Predictions of a model fitted to DFT for known or invented materials

Q: What does ML-r2SCAN+rVV10, averaged at 300 K give for Hf(SeO4)2 (Pnma, No. 62)?
A: The mean hole effective mass mh* is 5.7 m0.

Q: What does ML-DFT-r2SCAN give for Li3MgGaGeO6 (P-1, No. 2)?
A: The hole effective mass mp* is 3.3 m0.